Estimates for ideal, clean interfaces

Pnma Ni3B(010) on Pm-3m CoAl(110)
functional: ML-r2SCAN+rVV10
work of interfacial separation: 4.51 J m⁻²

TiSb2(101)/MgAl2Se4(0001) stack
functional: ML-r2SCAN+rVV10
remark: this method failed a lab check: work of separation
work of interfacial separation: 0.3 J m⁻²

Pm-3m TmIn3(100) on Pm-3m YZn(110)
functional: ML-r2SCAN+rVV10
work of interfacial separation: 2.14 J m⁻²

SrZnF4(001)/CdO(100) stack
functional: ML-r2SCAN+rVV10
work of interfacial separation: 0.74 J m⁻²

MoP(10-10)/PrBr3(10-10) stack
functional: ML-r2SCAN+rVV10
remark: this method failed a lab check: work of separation
work of interfacial separation: 0.24 J m⁻²

I4/mcm Ta2B(211) on Fm-3m LaS(100)
functional: ML-r2SCAN+rVV10
work of interfacial separation: 2.25 J m⁻²

CuAu(001)/Zr3O(11-23) stack
functional: ML-r2SCAN+rVV10
work of interfacial separation: 3.78 J m⁻²

P-4m2 AlInAs2(100) [zincblende (110)] on I-42m Cu2ZnSiTe4(001)
functional: ML-r2SCAN+rVV10
work of interfacial separation: 0.51 J m⁻²

TaSb2(001)/BaCu4S3(021) stack
functional: ML-r2SCAN+rVV10
remark: this method failed a lab check: work of separation
work of interfacial separation: 1.88 J m⁻²

Fm-3m Al(100) on R-3m RbHoSe2(0001)
functional: ML-r2SCAN+rVV10
remark: this method failed a lab check: work of separation
work of interfacial separation: 0.23 J m⁻²

WC(11-20)/ScB2(0001) stack
functional: ML-r2SCAN+rVV10
work of interfacial separation: 5.33 J m⁻²

HfPdSn(110)/rhombohedral InSe(0001) stack
functional: ML-r2SCAN+rVV10
work of interfacial separation: 0.82 J m⁻²